Rough figures, taken from calculations and perturbed at random

With approximate HSE06, we obtain for the Te–vacancy pair (Va$_{\mathrm{Si}}$–Te$_{\mathrm{Si}}$) in Si a binding energy (Te$_{\mathrm{Si}}^{+1}$ + Va$_{\mathrm{Si}}^{-1}$ ⇌ (Te$_{\mathrm{Si}}$–Va$_{\mathrm{Si}}$)$^{0}$, isolated defects minus complex) of 2.58 eV. With approximate HSE06, we obtain for a Mn–In defect pair (Mn$_{\mathrm{Ga}}$–In$_{\mathrm{Ga}}$) in GaN (gallium nitride) a binding energy (In$_{\mathrm{Ga}}^{0}$ + Mn$_{\mathrm{Ga}}^{+2}$ ⇌ (In$_{\mathrm{Ga}}$–Mn$_{\mathrm{Ga}}$)$^{+2}$, isolated defects minus complex) of 0.12 eV. With approximate HSE06, we obtain for P on Se's site next to P on Se's site in 2H-WSe2 in P63/mmc (remark: P_Se–P_Se(0) has its parts in two layers) a binding energy (P$_{\mathrm{Se}}^{0}$ + P$_{\mathrm{Se}}^{0}$ ⇌ (P$_{\mathrm{Se}}$–P$_{\mathrm{Se}}$)$^{0}$, isolated defects minus complex) of 0.81 eV. Calculations on a C–Be defect pair (C$_{\mathrm{P}}$–Be$_{\mathrm{In}}$) in InP (indium phosphide) with approximate HSE06 yield a binding energy (neutral defects, isolated defects minus complex) of -0.65 eV. Calculations on a Sn–C defect pair (Sn$_{\mathrm{In}}$–C$_{\mathrm{As}}$) in CuAu-I ordered InGaAs$_{2}$ in P$\bar{4}$m2 (ordered alloy) with approximate HSE06 yield a binding energy (C$_{\mathrm{As}}^{-1}$ + Sn$_{\mathrm{In}}^{+1}$ ⇌ (C$_{\mathrm{As}}$–Sn$_{\mathrm{In}}$)$^{0}$, isolated defects minus complex) of -0.12 eV. With approximate HSE06, we obtain for a F–F defect pair (F$_{\mathrm{O}}$–F$_{\mathrm{O}}$) in α-quartz SiO$_{2}$ in P3$_{2}$21 a binding energy (Fermi level at the conduction band minimum, isolated defects minus complex) of -0.55 eV. With approximate HSE06, we obtain for a vacancy–Ti defect pair (Va$_{\mathrm{Si}}$–Ti$_{\mathrm{Si}}$) in beta-Si$_{3}$N$_{4}$ (remark: the host may rearrange around Ti_Si–v_Si(-2); Ti_Si–v_Si can rearrange into a lower defect; v_Si can rearrange into a lower defect) a binding energy (Ti$_{\mathrm{Si}}^{0}$ + Va$_{\mathrm{Si}}^{-2}$ ⇌ (Ti$_{\mathrm{Si}}$–Va$_{\mathrm{Si}}$)$^{-2}$, isolated defects minus complex) of 0.52 eV. Calculations on a Si–Ge defect pair (Si$_{\mathrm{Al}}$–Ge$_{\mathrm{Al}}$) in AlN (aluminum nitride) with approximate HSE06 yield a binding energy (neutral defects, isolated defects minus complex) of 2.23 eV. Calculations on a Si–N defect pair (Si$_{\mathrm{Ga}}$–N$_{\mathrm{As}}$) in GaAs (gallium arsenide) with approximate HSE06 yield a binding energy (N$_{\mathrm{As}}^{0}$ + Si$_{\mathrm{Ga}}^{+1}$ ⇌ (N$_{\mathrm{As}}$–Si$_{\mathrm{Ga}}$)$^{+1}$, isolated defects minus complex) of 0.35 eV. With approximate HSE06, we obtain for an oxygen divacancy (Va$_{\mathrm{O}}$–Va$_{\mathrm{O}}$) in HfSiO$_{4}$ in I4$_{1}$/amd a binding energy (Va$_{\mathrm{O}}^{0}$ + Va$_{\mathrm{O}}^{+1}$ ⇌ (Va$_{\mathrm{O}}$–Va$_{\mathrm{O}}$)$^{+1}$, isolated defects minus complex) of 1.68 eV. Calculations on a H–Ti defect pair (H$_{\mathrm{i}}$–Ti$_{\mathrm{Hf}}$) in ferroelectric orthorhombic HfO$_{2}$ with approximate HSE06 yield a binding energy (Ti$_{\mathrm{Hf}}^{-2}$ + H$_{\mathrm{i}}^{-1}$ ⇌ (Ti$_{\mathrm{Hf}}$–H$_{\mathrm{i}}$)$^{-3}$, isolated defects minus complex) of -0.09 eV. With approximate HSE06, we obtain for a N–F defect pair (N$_{\mathrm{O}}$–F$_{\mathrm{O}}$) in ZnO (zinc oxide) (remark: F_O–N_O(+5) has rearranged away from the named sites; F_O–N_O(+5) may not be converged; the host may rearrange around N_O(+3)) a binding energy (F$_{\mathrm{O}}^{+1}$ + N$_{\mathrm{O}}^{+3}$ + h⁺ ⇌ (F$_{\mathrm{O}}$–N$_{\mathrm{O}}$)$^{+5}$, isolated defects minus complex) of -1.18 eV. Calculations on Sr on Hf's site next to Ti on Hf's site in HfZrO4 in Pc (an ordered alloy) with approximate HSE06 yield a binding energy (Sr$_{\mathrm{Hf}}^{-2}$ + Ti$_{\mathrm{Hf}}^{0}$ ⇌ (Sr$_{\mathrm{Hf}}$–Ti$_{\mathrm{Hf}}$)$^{-2}$, isolated defects minus complex) of 0.11 eV. Calculations on Ge on Zr's site next to Nb on Zr's site in monoclinic ZrO2 in P21/c with approximate HSE06 yield a binding energy (Ge$_{\mathrm{Zr}}^{-2}$ + Nb$_{\mathrm{Zr}}^{-1}$ ⇌ (Ge$_{\mathrm{Zr}}$–Nb$_{\mathrm{Zr}}$)$^{-3}$, isolated defects minus complex) of -0.49 eV. With approximate HSE06, we obtain for a Si–Fe defect pair (Si$_{\mathrm{Ga}}$–Fe$_{\mathrm{Ga}}$) in beta-Ga$_{2}$O$_{3}$ a binding energy (neutral defects, isolated defects minus complex) of 0.74 eV. With approximate HSE06, we obtain for a vacancy–Zn defect pair (Va$_{\mathrm{Ga}}$–Zn$_{\mathrm{Ga}}$) in InGaZnO$_{4}$ (indium gallium zinc oxide) in P2/m (ordered alloy) (remark: Zn_Ga–v_Ga(-4) may not be converged; v_Ga can rearrange into a lower defect) a binding energy (Zn$_{\mathrm{Ga}}^{-1}$ + Va$_{\mathrm{Ga}}^{-3}$ ⇌ (Zn$_{\mathrm{Ga}}$–Va$_{\mathrm{Ga}}$)$^{-4}$, isolated defects minus complex) of -1.35 eV. With approximate HSE06, we obtain for an oxygen divacancy (Va$_{\mathrm{O}}$–Va$_{\mathrm{O}}$) in tetragonal SrTiO$_{3}$ (remark: sensitive to the host's soft mode; the perfect host can distort, which the reference lacks; v_O–v_O(+4) may not be converged) a binding energy (Fermi level in the middle of the gap, isolated defects minus complex) of 0.01 eV. With approximate HSE06, we obtain for a S–C defect pair (S$_{\mathrm{Ge}}$–C$_{\mathrm{Ge}}$) in Ge a binding energy (Fermi level at the valence band maximum, isolated defects minus complex) of 0.28 eV. With approximate HSE06, we obtain for an Y–La defect pair (Y$_{\mathrm{Zr}}$–La$_{\mathrm{Zr}}$) in zircon-type ZrSiO$_{4}$ a binding energy (neutral defects, isolated defects minus complex) of 0.29 eV. Calculations on F on O's site next to F on O's site in θ-Al2O3 in C2/m with approximate HSE06 yield a binding energy (F$_{\mathrm{O}}^{-1}$ + F$_{\mathrm{O}}^{+1}$ ⇌ (F$_{\mathrm{O}}$–F$_{\mathrm{O}}$)$^{0}$, isolated defects minus complex) of 0.91 eV. With approximate HSE06, we obtain for a Ti–C defect pair (Ti$_{\mathrm{Mo}}$–C$_{\mathrm{S}}$) in 2H-MoS$_{2}$ in P6$_{3}$/mmc a binding energy (C$_{\mathrm{S}}^{0}$ + Ti$_{\mathrm{Mo}}^{-2}$ ⇌ (C$_{\mathrm{S}}$–Ti$_{\mathrm{Mo}}$)$^{-2}$, isolated defects minus complex) of -0.02 eV. Calculations on a vacancy–Al defect pair (Va$_{\mathrm{O}}$–Al$_{\mathrm{Ti}}$) in rutile (TiO$_{2}$) with approximate HSE06 (remark: sensitive to the host's soft mode) yield a binding energy (Fermi level in the middle of the gap, isolated defects minus complex) of 0.38 eV. Calculations on a vacancy–S defect pair (Va$_{\mathrm{Ga}}$–S$_{\mathrm{P}}$) in GaP (gallium phosphide) with approximate HSE06 (remark: v_Ga can rearrange into a lower defect) yield a binding energy (S$_{\mathrm{P}}^{+1}$ + Va$_{\mathrm{Ga}}^{-2}$ ⇌ (S$_{\mathrm{P}}$–Va$_{\mathrm{Ga}}$)$^{-1}$, isolated defects minus complex) of 1.65 eV. With approximate HSE06, we obtain for a vacancy–O defect pair (Va$_{\mathrm{N}}$–O$_{\mathrm{N}}$) in sinoite (Si$_{2}$N$_{2}$O) (remark: v_N can rearrange into a lower defect) a binding energy (O$_{\mathrm{N}}^{+1}$ + Va$_{\mathrm{N}}^{+1}$ ⇌ (O$_{\mathrm{N}}$–Va$_{\mathrm{N}}$)$^{+2}$, isolated defects minus complex) of -0.6 eV.